According to ML-r²SCAN+rVV10 shifted to the HSE06 gap, AsHSe2 (space group Pna21, no. 33) has a photon energy at which the direct absorption coefficient reaches 1 μm⁻¹ of 2.62 eV.
At the ML-r²SCAN+rVV10 with HSE06 band edges level, a missing Sb atom (VSb) in cesium antimonide (space group Fm-3m, no. 225) (under the most favorable growth conditions for the defect) (remark: further charges may be stable) shows a ΔEf(q = 0) with the Fermi energy at the VBM of 1.21 eV.
According to ML-r²SCAN+rVV10, KLiCeS3 (space group P1, no. 1) has an energy by which FM order is favored over the best competing order of -2 meV per magnetic atom.
According to ML-r²SCAN+rVV10, Bi4Se2S (space group R-3m, no. 166) has a resistivity–mean free path product along the worst axis of 357 ×10⁻¹⁶ Ω m².
According to ML-r2SCAN, Ti2HfGe2 (space group P-4m2, no. 115) has an αs (opaque sample) of 47.9 %.
According to ML-r2SCAN, Tl2GeO5 (space group P-1, no. 2) (for T = 300 K) has a median group velocity vg of the heat carriers of 1.85 km/s.
According to ML-r2SCAN, Y4Rh2W (space group R-3m, no. 166) has a bulk modulus of 88 GPa.
According to ML-r²SCAN+rVV10 with HSE06 band edges, a F dopant on a Se site (FSe) in In6Se7 (space group P21/m, no. 11) (under the most favorable growth conditions for the defect) (remark: further charges may be stable) has a ΔEf(q = +1) with the Fermi energy at the VBM of 0.54 eV.